Estimated by a model fitted to DFT

At the ML-predicted r²SCAN level, C migration by the vacancy mechanism in HfSiO4 (I41/amd) (zircon-type, on O's site, paired with a vacancy of O, charge +2) shows a migration barrier of 2.1 eV. At the ML-r²SCAN level, diffusion of C-site Cl via C vacancies in 4H-silicon carbide (q=0) shows a migration barrier of 3.47 eV.